Surrogate-model predictions

compound & method & remark & work of separation [J/m²] \\
\hline
YRh$_{2}$ (100) deposited on CoPt (001) & ML-r2SCAN+rVV10 & - & 4.2 \\
hexagonal C (0001) deposited on HfIr$_{3}$ (111) & ML-r2SCAN+rVV10 & - & 0.7 \\
LaPd$_{3}$ (111) deposited on SrZnO$_{2}$ (001) & ML-r2SCAN+rVV10 & this method failed a lab check: work of separation & 1.5 \\
Ni2Si(100)/Cs2PtCl6(100) & ML-r2SCAN+rVV10 & this method failed a lab check: work of separation & 0.6 \\
hexagonal C (0001) deposited on hexagonal BN (0001) & ML-r2SCAN+rVV10 & this method failed a lab check: work of separation & 0.4 \\
Sc (0001)/Al$_{2}$O$_{3}$ (11$\bar{2}$0) (corundum structure) interface & ML-r2SCAN+rVV10 & this method failed a lab check: a work of adhesion's change between two substrates & 2.3 \\
YOF (0001) deposited on Ag$_{2}$MoO$_{4}$ (111) & ML-r2SCAN+rVV10 & - & 0.6 \\
R-3c CaCO3(0001) on Fd-3m C(111) & ML-r2SCAN+rVV10 & - & 1.2 \\
BaZrO$_{3}$ (100) deposited on tetragonal GeO$_{2}$ (100) & ML-r2SCAN+rVV10 & - & 0.8 \\
cubic ZrO$_{2}$ (111) deposited on BeS (111)B & ML-r2SCAN+rVV10 & - & 1.1 \\
ScRh$_{3}$ (111) deposited on AgBr (100) & ML-r2SCAN+rVV10 & this method failed a lab check: work of separation & 1.6 \\
YAg (110) deposited on tetragonal MoO$_{2}$ (100) & ML-r2SCAN+rVV10 & - & 2.8 \\
HoMg (100) deposited on YZn (100) & ML-r2SCAN+rVV10 & - & 2.4 \\
Cu$_{2}$CdGeSe$_{4}$ (001) deposited on SrCuAs (10$\bar{1}$0) & ML-r2SCAN+rVV10 & - & 0.9 \\
SnO (001) deposited on CaP (10$\bar{1}$0) & ML-r2SCAN+rVV10 & - & 0.6 \\
Ru (0001) deposited on TlInSe$_{2}$ (100) & ML-r2SCAN+rVV10 & this method failed a lab check: work of separation & 1.6 \\
Pm-3m HoHg(100) on I4/mcm BaTe2(100) & ML-r2SCAN+rVV10 & this method failed a lab check: work of separation & 2.2 \\
P21/c MoO2(10-1) on R-3m Bi(01-12) & ML-r2SCAN+rVV10 & - & 0.5 \\
TaS$_{2}$ (0001) deposited on TiGa$_{3}$ (001) & ML-r2SCAN+rVV10 & - & 1.8 \\
MoSi$_{2}$ (001) deposited on ZrB$_{2}$ (0001) & ML-r2SCAN+rVV10 & - & 4.7 \\
Ti$_{3}$AlN (110) deposited on Cr$_{2}$AlC (10$\bar{1}$0) & ML-r2SCAN+rVV10 & - & 3.5 \\
P63/mmc Mg(10-10) on Pnma Ru2Si(100) & ML-r2SCAN+rVV10 & - & 3.4 \\
Pt$_{3}$Sn (111)/Hf-ended HfB$_{2}$ (0001) (aluminium diboride structure) interface & ML-r2SCAN+rVV10 & this method has passed no lab check, and failed one on pairs that react & 5.1 \\
Pt$_{2}$Si (101) deposited on Pt$_{2}$Ge (10$\bar{1}$1) & ML-r2SCAN+rVV10 & - & 2.9 \\
ZrAl$_{3}$ (001) deposited on BaSnO$_{3}$ (110) & ML-r2SCAN+rVV10 & this method failed a lab check: work of separation & 2.5 \\
CoPt (101) deposited on CdF$_{2}$ (110) & ML-r2SCAN+rVV10 & this method failed a lab check: work of separation & 1.1 \\
Fm-3m Cu(110) on P-3m1 PdTe2(0001) & ML-r2SCAN+rVV10 & - & 1.9 \\
PdAs$_{2}$ (111) deposited on ZnTiO$_{3}$ (0001) & ML-r2SCAN+rVV10 & this method failed a lab check: work of separation & 1 \\
MoB$_{2}$ (01$\bar{1}$2) deposited on Ba$_{3}$P$_{4}$ (010) & ML-r2SCAN+rVV10 & this method failed a lab check: work of separation & 2.1 \\
La (001)/MoB$_{2}$ (01$\bar{1}$2) (rhombohedral MoB$_{2}$ structure) interface & ML-r2SCAN+rVV10 & this method has passed no lab check, and failed one on pairs that react & 3.1 \\
I4/mcm Ta2Ni(101) on P63/mmc Sr(10-11) & ML-r2SCAN+rVV10 & - & 2.1 \\
LiBr (100) deposited on MgO (100) & ML-r2SCAN+rVV10 & - & 0.3 \\